Cu3PdS4 [I-42m, #121] by ML-DFT-r2SCAN => density of states at the Fermi level 0.77 per eV per atom